Estimated by a model fitted to DFT

Formula & Symmetry & System & Functional & Remark & Result \\
\hline
bulk 2H-WS₂ & No. 194 & Clᵢ diffusion, q=+1 & surrogate HSE06 & - & migration barrier 1.29 eV \\
sinoite (Si₂N₂O) & - & N-site Te complexed with an interstitial Cl atom & ML-predicted HSE06 & shallow levels aren't counted & (−2/0) transition level below the conduction band 1.25 eV \\
monoclinic ZrO₂ & - & Zr-site Ba complexed with Zr-site Mo & surrogate HSE06 & - & binding energy of the complex (energy released on pairing) for Ba_Zr× + Mo_Zr•• → (Ba_Zr–Mo_Zr)•• 0.21 eV \\
baddeleyite-type HfO₂ & - & Hf-site La complexed with O on the Hf site & estimated HSE06 & shallow levels aren't counted & (−5/−4) transition level above the valence band 4.76 eV \\